Output of a DFT surrogate for possibly hypothetical materials (not simulated directly).

Within ML-r2SCAN+rVV10, Fm-3m CsH(100) on Pm-3m TbHg(110) (remark: this method failed a lab check) is found to have a work of separation of 0.74 J/m^2.

Rb2Co(SeO4)2·6H2O Tutton's salt was studied in ML-r2SCAN+U, where its estimated electronic band gap equals 3.71 eV.